Estimated by a model fitted to DFT

Calculations on W(100) [Im3̄m]/tetragonal CuMnAs(100) with ML-r²SCAN+rVV10 yield a work of separation of 3.9 J/m².

Calculations on cubic Al(110)/cubic Co₂FeAl(111) with ML-r²SCAN+rVV10 yield a work of separation of 4.39 J/m².

With ML-r²SCAN+rVV10, we obtain for P63/mmc AuSn(0001) on I-42d CuAlTe2(110) (remark: this method failed a lab check: work of separation) a work of separation of 1.02 J/m².

With ML-r²SCAN+rVV10, we obtain for hexagonal Tc(0001)/cubic Nb₃Al₂C(100) a work of separation of 4.47 J/m².

With ML-r²SCAN+rVV10, we obtain for Sn-terminated Ti₂SnC(0001) (211 MAX type) covered by AgMg(110) (remark: this method has passed no lab check, and failed one on pairs that react) a work of separation of 1.77 J/m².

Calculations on cubic HoTe(100)/orthorhombic Sr₃P₄(100) with ML-r²SCAN+rVV10 (remark: this method failed a lab check: work of separation) yield a work of separation of 1 J/m².

Calculations on Pm-3m HoRh(110) on Fm-3m Rb2O(110) with ML-r²SCAN+rVV10 (remark: this method failed a lab check: work of separation) yield a work of separation of 1.46 J/m².

Calculations on N-terminated Ta₂N(0001) (ε-Fe2N type) covered by AgMg(110) with ML-r²SCAN+rVV10 (remark: this method has passed no lab check, and failed one on pairs that react) yield a work of separation of 1.93 J/m².

With ML-r²SCAN+rVV10, we obtain for cubic BaZrO₃(100)/tetragonal SrS₂(001) a work of separation of 0.61 J/m².

With ML-r²SCAN+rVV10, we obtain for monoclinic LaVO₄(010)/rhombohedral RbSmO₂(101̄1) a work of separation of 1.06 J/m².

With ML-r²SCAN+rVV10, we obtain for P6/mmm NbAu2(11-20) on Immm K2PtS2(001) (remark: this method failed a lab check: work of separation) a work of separation of 0.6 J/m².

With ML-r²SCAN+rVV10, we obtain for Pnma La2TiO5(100) on Fm-3m HgF2(110) a work of separation of 2.19 J/m².

With ML-r²SCAN+rVV10, we obtain for orthorhombic SrSi₆N₈(010)/trigonal CaMg₂Bi₂(0001) a work of separation of 1.2 J/m².

Calculations on orthorhombic TaB(111)/W(100) [Im3̄m] with ML-r²SCAN+rVV10 yield a work of separation of 5.79 J/m².

With ML-r²SCAN+rVV10, we obtain for Ta(110) on B-ended ReB2(0001) (rhenium diboride structure) (remark: this method has passed no lab check, and failed one on pairs that react) a work of separation of 5.33 J/m².

With ML-r²SCAN+rVV10, we obtain for cubic TiRu(111)/rhombohedral Sb₂Te₃(0001) (remark: this method failed a lab check: work of separation) a work of separation of 2.72 J/m².